Machine-learning estimates, not calculations

Q: What does ML-predicted HSE06 give for Ba on Hf's site next to C on Hf's site in monoclinic HfO2 [P21/c]?
A: The binding energy (positive if they attract) (Ba_Hf(-2) + C_Hf(-4) → Ba_Hf–C_Hf(-6)) is -0.51 eV.

Q: What does ML-HSE06 give for a Be–Ta defect pair (Be<sub>Al</sub>–Ta<sub>Al</sub>) in alpha-aluminium oxide?
A: The binding energy (positive if they attract) (Fermi level at the valence band's top) is -0.63 eV.

Q: What does surrogate HSE06 give for N on O's site next to N on O's site in hexagonal La2O3 [P-3m1]?
A: The binding energy (positive if they attract) (N_O(+1) + N_O(+2) → N_O–N_O(+3)) is 2.79 eV.

Q: What does ML-estimated HSE06 give for a vacancy–Li defect pair (V<sub>Al</sub>–Li<sub>i</sub>) in aluminium nitride (AlN)?
A: The binding energy (positive if they attract) (Fermi level at the conduction band's bottom) is 3.73 eV.

Task: estimate the ML-estimated HSE06 result for Y on In's site next to interstitial Fe in bixbyite In2O3 [Ia-3].
Answer: binding energy (positive if they attract) (Y_In(0) + Fe_i(0) → Y_In–Fe_i(0)) 0.1 eV

Q: What does surrogate HSE06 give for N on O's site next to Ti on Zr's site in HfZrO4 [Pc] (an ordered alloy)?
A: The binding energy (positive if they attract) (N_O(-1) + Ti_Zr(0) → N_O–Ti_Zr(-1)) is 0.21 eV.

Task: estimate the ML-estimated HSE06 result for a Cl–H defect pair (Cl<sub>C</sub>–H<sub>i</sub>) in 3C-carborundum [F-43m].
Answer: binding energy (positive if they attract) (Cl_C(+1) + H_i(-1) → Cl_C–H_i(0)) 1.48 eV

Task: estimate the ML-estimated HSE06 result for a Ga–C defect pair (Ga<sub>Ge</sub>–C<sub>i</sub>) in germanium (Ge).
Answer: binding energy (positive if they attract) (Ga_Ge(-1) + C_i(+1) → Ga_Ge–C_i(0)) 0.71 eV

Task: estimate the ML-estimated HSE06 result for a Ta–Be defect pair (Ta<sub>Ga</sub>–Be<sub>i</sub>) in gallium(III) nitride (GaN).
Answer: binding energy (positive if they attract) (between neutral defects) 0.79 eV